Learned estimates of DFT results.

Calculations on amorphous silicon strontium titanium oxynitride (Si0.83Sr0.09Ti0.08O1.486N0.283) with an ML model of a learned potential yield a density ρ of 2.63 g cm⁻³.
With an ML model of a learned potential, we obtain for amorphous Si74Fe20Y6 oxide a density ρ of 2.58 g cm⁻³.
Calculations on amorphous scandium silicon titanium oxynitride (Sc0.65Si0.31Ti0.04O0.891N0.523) with an ML model of a learned potential yield a density ρ of 3.58 g cm⁻³.
With an ML model of a learned potential, we obtain for amorphous Sb19S56Se25 a density ρ of 3.60 g cm⁻³.
Calculations on amorphous Al50As50 oxide with an ML model of a learned potential yield a density ρ of 3.27 g cm⁻³.
Calculations on amorphous Ga9Te6As71S14 with an ML model of a learned potential yield a density ρ of 4.48 g cm⁻³.
With an ML model of a learned potential, we obtain for amorphous Te0.51As0.49 a density ρ of 5.35 g cm⁻³.
With an ML model of a learned potential, we obtain for amorphous silicon aluminum oxynitride (Si0.65Al0.35O1.26N0.376) a density ρ of 2.62 g cm⁻³.
With an ML model of a learned potential, we obtain for amorphous Se0.47Te0.38Ga0.1Si0.05 a density ρ of 4.79 g cm⁻³.
With an ML model of a learned potential, we obtain for amorphous yttrium silicon oxynitride (Y0.69Si0.31O0.828N0.552) a density ρ of 4.61 g cm⁻³.
Calculations on amorphous S0.46Ge0.24As0.16Ga0.14 with an ML model of a learned potential yield a density ρ of 3.66 g cm⁻³.
With an ML model of a learned potential, we obtain for amorphous Si0.53Ta0.25Ti0.13Y0.09O2.08 a density ρ of 3.86 g cm⁻³.
With an ML model of a learned potential, we obtain for amorphous Ge63Ti37 oxynitride with 29% N a density ρ of 4.04 g cm⁻³.
Calculations on amorphous silicon scandium oxynitride (Si0.95Sc0.05O1.008N0.645) with an ML model of a learned potential yield a density ρ of 2.66 g cm⁻³.
Calculations on amorphous Ge0.31S0.3Te0.21Sb0.18 with an ML model of a learned potential yield a density ρ of 4.63 g cm⁻³.
With an ML model of a learned potential, we obtain for amorphous Se0.66Ge0.19Sb0.15 a density ρ of 4.42 g cm⁻³.
Calculations on amorphous Ga50Si31Ti19 oxynitride with 20% N with an ML model of a learned potential yield a density ρ of 3.68 g cm⁻³.
With an ML model of a learned potential, we obtain for amorphous Si0.74Y0.12La0.1Sc0.04O1.87 a density ρ of 3.02 g cm⁻³.
Calculations on amorphous Ta0.51Se0.25Te0.16Ge0.08 with an ML model of a learned potential yield a density ρ of 5.78 g cm⁻³.
Calculations on amorphous As25Si26Sb11Te33Se5 with an ML model of a learned potential yield a density ρ of 4.61 g cm⁻³.
Calculations on amorphous S0.8Ge0.11Te0.09 with an ML model of a learned potential yield a density ρ of 2.59 g cm⁻³.
Calculations on amorphous Mg0.34Ta0.29Si0.27Al0.1O1.76 with an ML model of a learned potential yield a density ρ of 4.53 g cm⁻³.
Calculations on amorphous Al0.58Si0.32Y0.1O1.66 with an ML model of a learned potential yield a density ρ of 2.92 g cm⁻³.
With an ML model of a learned potential, we obtain for amorphous As57La23Mg20 oxynitride with 34% N a density ρ of 4.72 g cm⁻³.
Calculations on amorphous S16Si7Se77 with an ML model of a learned potential yield a density ρ of 3.56 g cm⁻³.
Calculations on amorphous As89Al11 oxide with an ML model of a learned potential yield a density ρ of 3.42 g cm⁻³.
Calculations on amorphous Mg0.49Al0.22Ti0.16Si0.13O1.4 with an ML model of a learned potential yield a density ρ of 3.08 g cm⁻³.
Calculations on amorphous Al0.62Ga0.38Ox with an ML model of a learned potential yield a density ρ of 3.50 g cm⁻³.
With an ML model of a learned potential, we obtain for amorphous As56Ta44 oxide a density ρ of 5.02 g cm⁻³.
With an ML model of a learned potential, we obtain for amorphous As0.67S0.22Ga0.11 a density ρ of 4.22 g cm⁻³.
With an ML model of a learned potential, we obtain for amorphous silicon tantalum oxynitride (Si0.82Ta0.18O1.791N0.199) a density ρ of 3.22 g cm⁻³.
Calculations on amorphous S61Ti39 oxide with an ML model of a learned potential yield a density ρ of 3.32 g cm⁻³.